Values estimated by a neural network for materials that may not exist (not calculations)

orthorhombic Sc3MnZn [Cmcm]
functional: ML-r2SCAN
modulus of rigidity: 40.7 GPa